interface between Nb3Ga and Ge(001) by ML-r²SCAN → interface energy per unit area 0.52 J/m^2